Predictions of a model fitted to DFT for real and hypothetical materials (not calculations)

ML-r²SCAN run on monoclinic La12C2I3ClO6 [Pm, no. 6] finished: predicted E_gap = 0.00 eV
ML-r2SCAN+rVV10 run on Cu21Si8Ag3Te8 [P213] finished: predicted E_gap = 0.03 eV
ML-r²SCAN run on rhombohedral YMg2Pd4Al [R-3m, no. 166] finished: predicted E_gap = 0.00 eV
ML-r²SCAN run on Sr2Ag6ZnIn [C2/m] finished: predicted E_gap = 0.00 eV
ML-r²SCAN run on Sr3Ga3Si2 [Cmcm] finished: predicted E_gap = 0.00 eV
ML-r²SCAN run on Li4LaGe2 [P42/mnm] finished: predicted E_gap = 0.00 eV
ML-r²SCAN run on hexagonal Zn6In [P6_3/m, no. 176] finished: predicted E_gap = 0.00 eV
ML-r²SCAN run on orthorhombic Mg2Si5O12 [Pcc2, no. 27] finished: predicted E_gap = 5.41 eV
ML-r²SCAN run on Tb2FeCoZn2 [Pmn21] (remark: 4f levels left out) finished: predicted E_gap = 0.00 eV
ML-r²SCAN run on tetragonal TaGa28Fe7Ru7Pt4Rh14 [P4/mmm, no. 123] finished: predicted E_gap = 0.00 eV
ML-r²SCAN run on monoclinic LaPtAs [C2/c, no. 15] finished: predicted E_gap = 0.00 eV
ML-revTPSS run on TaSe3 [Fm-3m] finished: predicted E_gap = 0.00 eV